Predictions of a model fitted to DFT for known or invented materials (not calculations)

Task: estimate the ML-r2SCAN result for HT-YbPdSb.
Answer: E_f -1.1 eV per atom

Q: What does ML-HSE06 give for monoclinic Sr2ScTe2As3O15 in P2_1/c?
A: The ε_∞ is 3.3.

Q: What does ML-r2SCAN with HSE06 band edges give for a ScAu/α-Ga2O3 (0001) stack (remark: this method failed a lab check)?
A: The n-type SBH is 0.0 eV.

Task: estimate the ML-r2SCAN result for cubic V2WOs(311) in Fm-3m.
Answer: energy of adsorption of OH (r²SCAN meta-GGA) -2.0 eV